Task: estimate the ML-r²SCAN+rVV10 result for Rb2(N3)I (P4/mbm, No. 127).
Answer: elastic stiffness constant C66 14.2 GPa

Task: estimate the ML-DFT-r2SCAN result for La4Ge7 (C2221, No. 20).
Answer: elastic stiffness constant C66 39.1 GPa

Task: estimate the ML-DFT-r2SCAN result for MgCr2Ga2 (P4/mbm, No. 127).
Answer: elastic stiffness constant C66 65.0 GPa

Q: What does ML-DFT-r2SCAN give for ScHf4Mo5 (I4/m, No. 87)?
A: The elastic stiffness constant C66 is 40.6 GPa.

Q: What does ML-DFT-r2SCAN give for NaF4 (Fdd2, No. 43)?
A: The elastic stiffness constant C66 is 9.9 GPa.

Task: estimate the ML-DFT-r2SCAN result for TiTeC2 (Amm2, No. 38).
Answer: elastic stiffness constant C66 84.4 GPa

Task: estimate the ML-DFT-r2SCAN result for Sr2MgRh2 (Immm, No. 71).
Answer: elastic stiffness constant C66 32.3 GPa

Task: estimate the ML-DFT-r2SCAN result for TaCu7Sn4Au2 (P2/m, No. 10).
Answer: elastic stiffness constant C66 43.6 GPa

Q: What does ML-DFT-r2SCAN give for SeTe7Ge2 (I4/mmm, No. 139)?
A: The elastic stiffness constant C66 is 24.3 GPa.

Q: What does ML-r²SCAN+rVV10 give for Cs2CuCl4 (Pnma)?
A: The elastic stiffness constant C66 is 5.9 GPa.

Task: estimate the ML-DFT-r2SCAN result for Ta5Hg3 (P4/mmm, No. 123).
Answer: elastic stiffness constant C66 50.9 GPa

Q: What does ML-r²SCAN+U give for NaLaMnTiO6 (Pc)?
A: The elastic stiffness constant C66 is 102.9 GPa.

Q: What does ML-DFT-r2SCAN give for Ge3Al5 (Cmmm, No. 65)?
A: The elastic stiffness constant C66 is 27.2 GPa.

Q: What does ML-DFT-r2SCAN give for TaTi2N3 (Immm, No. 71)?
A: The elastic stiffness constant C66 is 164.6 GPa.

Task: estimate the ML-DFT-r2SCAN result for Pd2Pt3F10 (Pcca, No. 54).
Answer: elastic stiffness constant C66 15.9 GPa

Task: estimate the ML-DFT-r2SCAN result for La2RhN (P4/mmm).
Answer: elastic stiffness constant C66 37.4 GPa